ML estimates for possibly hypothetical materials

AuTi$_{4}$Sr$_{8}$ (space group R$\bar{3}$m, rhombohedral) was studied in ML-r²SCAN, where its plasma frequency ω$_{p}$ equals 1.32 eV.
Within ML-r2SCAN+rVV10 with HSE06 band edges, Sn incorporated on the Sb sublattice in Sb$_{2}$Te$_{3}$ (antimony(III) telluride) (space group C2/m, monoclinic) (in the growth that favours it most) (remark: further charges may be stable) is found to have an E$_{form}$ (E$_{F}$ at midgap) of 0.14 eV.
Sr$_{16}$Cu$_{7}$CrO$_{28}$ (space group P1, triclinic) was studied in ML-r2SCAN+U+rVV10 and HSE06, where its static dielectric constant equals 14.1.
Within ML-r²SCAN, Zr3PdN (space group Cmcm) is found to have a formation enthalpy of -1.15 eV atom⁻¹.
RhPTe (space group Pbcn) was studied in ML-r2SCAN+rVV10, where its hole eff. mass equals 0.38 m_0.
GdNiGaBr$_{6}$ (space group R3, rhombohedral) was studied in ML-HSE, where its predicted energy gap equals 2.70 eV.
Within ML-r²SCAN, the La$_{3}$Sn$_{7}$/CdTe(001) metal-semiconductor junction is found to have an energy per unit interface area of -0.44 J m-2.
DyRhTe (110) (space group F$\bar{4}$3m, cubic) was studied in ML-r2SCAN+rVV10, where its surface energy per unit area equals 1.28 J m-2.
Within ML-r²SCAN, Mn3Au (space group I4/mmm) is found to have a shear modulus of elasticity of 57 GPa.
Sc$_{3}$Ti$_{8}$Al$_{3}$Pd$_{12}$ (space group C2/m, monoclinic) was studied in ML-r²SCAN, where its predicted energy gap equals 0.00 eV.
Within ML-r²SCAN, CaGa$_{5}$Si$_{3}$ (space group Pm, monoclinic) is found to have a shear modulus of elasticity of 39.1 GPa.
A Ti vacancy in Mg$_{2}$Ti$_{3}$O$_{8}$ (space group P6$_{3}$mc, hexagonal) was studied in ML-HSE (remark: further charges may be stable), where its charge-state transition level (0/-) referenced to the VBM equals 1.85 eV.